Read every value below as a machine-learned estimate of what the stated method would give, not as a calculation or measurement. Some random noise has been added.

This section concerns the Na interstitial in the interfacial region of PdSn/Si(111) (remark: an idealized interface), whose segregation energy (minimum dopant energy over interface sites minus its energy within the semiconductor) in estimated r2SCAN is -1.90 eV.
Modelling the Pt interstitial adjacent to Pd on the Cu sublattice in cuprite Cu2O with estimated HSE06, one finds that the binding energy (separated minus paired, all defects neutral) is about 1.7 eV.
The estimated HSE06 data give the pairwise binding energy for In0.5Ga0.5As, with In and Ga in alternate (001) planes (the real alloy is mostly random) with the Ru interstitial sitting right next to one Fe atom in place of a host In atom (remark: all defects neutral) as about 1.0 eV.
Estimated r2SCAN+rVV10 predicts the work of adhesion (energy per area to part the interface into relaxed surfaces, leaving the impurity where the energy is lower) for a film of Ir(001) on anti-CdI2-type Nb2C(01-11) with C at 0.71 monolayer coverage at the interface (remark: this method has passed no lab check, and failed one on pairs that react) to be 4.39 J/m².
Estimated HSE06 | the 1NN complex of one vanadium atom in an interstitial position with the Mo_i defect in zinc-blende CdTe | binding energy (drop in energy from two distant neutral defects to one neutral pair) | 3.5 eV
Based on estimated r2SCAN+rVV10, the relaxed separation energy per unit area for the Al(001)/rutile-type TiO2(110) stack with 7.3 atoms of F per square nanometre between the layers (remark: this method failed a lab check: a work of adhesion's change between two substrates) is estimated at 1.8 J/m².
Evaluating the relaxed separation energy per unit area for an interface holding Mg at a coverage of 2/3 ML between Pd(001) and wolframite-type InTaO4(-111) (remark: this method failed a lab check: a work of adhesion's change between two substrates) with estimated r2SCAN+rVV10 gives 2.3 J/m².
